The (20-1) surface plane of Sn6Sr2O13 in C2/m was studied in ML-r2SCAN, where its IP equals 4.97 eV. ZnLa2GaN in I422 was studied in ML-r²SCAN+rVV10, where its bulk elastic modulus equals 77 GPa.